{"formula": "Rb2Ga8Sb2As2P7", "sg": "P-1", "case": "(10-1) surface, from the bulk band edges", "xc": "ML-r2SCAN meta-GGA", "ionization potential [eV]": 3.97}
{"formula": "Zr3Sc3Ti2Ni4Sn", "sg": "C2/m", "xc": "ML-r2SCAN meta-GGA", "unscreened plasma frequency [eV]": 1.92}
{"formula": "Ba13GeSb2O6", "sg": "I4/mmm", "xc": "ML-r²SCAN+rVV10", "unscreened plasma frequency [eV]": 1.75}
{"formula": "La6Y2Al9Sn4Ge3", "sg": "I4mm", "xc": "ML-r2SCAN meta-GGA", "ΔH_f [eV per atom]": -0.68}